Surrogate-model predictions

P63/mmc Cd(0001) on I41md NbAs(001) was studied in ML-estimated r2SCAN+rVV10, where its work of separation equals 2.58 J/m².
the Nb4AlC3 (0001)/LiO (0001) interface was studied in ML-estimated r2SCAN+rVV10 (remark: this method failed a lab check: work of separation), where its work of separation equals 9 J/m².
Fm-3m NaCl(110) on Pm-3m Ca3SnO(110) was studied in ML-estimated r2SCAN+rVV10, where its work of separation equals 0.65 J/m².
Within ML-estimated r2SCAN+rVV10, the LiGa (110)/ZrW2 (110) interface is found to have a work of separation of 3.12 J/m².
the Pt2Si3 (0001)/Hf3AlN (010) interface was studied in ML-estimated r2SCAN+rVV10, where its work of separation equals 4.02 J/m².
Within ML-estimated r2SCAN+rVV10, the SrSnO3 (001)/Cu2O (110) interface is found to have a work of separation of 1.51 J/m².
Within ML-estimated r2SCAN+rVV10, the TiO (20-1)/MoGe2 (001) interface is found to have a work of separation of 2.71 J/m².
the CuAu (001)/LaRh2 (100) interface was studied in ML-estimated r2SCAN+rVV10, where its work of separation equals 3.27 J/m².
the TaB (001)/Sc3InN (110) interface was studied in ML-estimated r2SCAN+rVV10, where its work of separation equals 3.04 J/m².
Within ML-estimated r2SCAN+rVV10, the NiGe (011)/LaS (100) interface is found to have a work of separation of 1.69 J/m².
Within ML-estimated r2SCAN+rVV10, the ThGe (100)/TbVO4 (110) interface (remark: this method failed a lab check: work of separation) is found to have a work of separation of 1.27 J/m².
Within ML-estimated r2SCAN+rVV10, Pmn21 WTe2(001) on P21/m TiS3(10-1) (remark: this method failed a lab check: work of separation) is found to have a work of separation of 0.31 J/m².
P6/mmm VB2(10-12) on Pnnm CaBr2(010) was studied in ML-estimated r2SCAN+rVV10 (remark: this method failed a lab check: work of separation), where its work of separation equals 1.11 J/m².
the Ho (0001)/Ta2Ni (110) interface was studied in ML-estimated r2SCAN+rVV10, where its work of separation equals 4 J/m².
Cmcm Zr3AlN(001) on F-43m TiCoSb(110) was studied in ML-estimated r2SCAN+rVV10 (remark: this method failed a lab check: work of separation), where its work of separation equals 3 J/m².
I4/mcm Fe2B(001) on P4/nmm WO3(001) was studied in ML-estimated r2SCAN+rVV10 (remark: this method failed a lab check: work of separation), where its work of separation equals 1.35 J/m².